To the reader: each result here is what a machine-learned model estimates the named functional would give, not a calculation or measurement. Some random noise has been added.

With exchange and correlation described by surrogate r2SCAN, the relaxed work of separation (cost per unit area of detaching the film, with the impurity on the more favourable face) for NiAl(110) on LiAlO2(100) (γ-LiAlO2 structure) with Si at an areal density of 10.1 nm^-2 between them (remark: not checked against measurements) is about 0.3 J/m².
Surrogate r2SCAN | Pt(111) deposited over 1/4 ML of H on Al2SiO5(001) (andalusite structure) (remark: not checked against measurements) | separation energy per unit area (after relaxation, impurity kept on the side that minimizes the energy) | 0.6 J/m2
The surrogate r2SCAN+rVV10 result for the relaxed work of separation (cost per unit area of detaching the film, with the impurity on the more favourable face) of Na(110) on TiO2-ended cubic perovskite-type SrTiO3(001) with a sheet density of 1.3e15 B atoms per cm² where the two meet (remark: this method failed a lab check: a work of adhesion's change between two substrates) is 1.23 J/m².
The work of adhesion (energy per area to part the interface into relaxed surfaces, leaving the impurity where the energy is lower) obtained with surrogate r2SCAN for an overlayer of Cr(110) on VN(110) (rock salt structure) with 1/4 ML of S at the buried interface (remark: not checked against measurements) is 1.1 J/m².
Question: For a layer of Sn(100) on a substrate of WSi2(001) (molybdenum disilicide structure) with 2.9e14 atoms/cm² of Mn sandwiched between them (remark: not checked against measurements), what is the relaxed separation work (lower of the values for leaving the impurity on the film or on the substrate) in surrogate r2SCAN? Answer: 1.79 J/m2.
Evaluating the work of separation (relaxed separated slabs minus the joined interface, per unit area, with the impurity on its preferred side) for an overlayer of Ru(0001) on Al2SiO5(001) (andalusite structure) with 7.4e14 atoms/cm² of S at the buried interface (remark: this method failed a lab check: a work of adhesion's change between two substrates) with surrogate r2SCAN+rVV10 gives about 0.5 J/m2.
What does surrogate r2SCAN+rVV10 give for the relaxed film-substrate work of separation of Re(0001) on SnO2(101) (rutile structure) with 0.82 ML of N between them (remark: this method failed a lab check: a work of adhesion's change between two substrates)? about 0.93 J/m².
As for Al3Sc(111) bonded to Zr-ended aluminium diboride-type ZrB2(0001) with B impurities at 6.2e14 cm⁻² in between (remark: not checked against measurements), the impurity-modified work of separation with surrogate r2SCAN comes out at 3.1 J/m².
For Ag(001) on Ta-ended Ta2AlC(0001) (211 MAX structure) with Si at 0.45 monolayer coverage between them (remark: not checked against measurements), the interfacial work of separation (both surfaces relaxed, impurity retained by the one that binds it more strongly) at the surrogate r2SCAN level of theory is 2.2 J/m².
